These calculated values have been blurred a little, so none is exact

approximate HSE06 run on hafnon, HfSiO4, La_Hf substitution next to Y on the Hf site finished: binding energy (positive if they attract) (between neutral defects) = 0.27 eV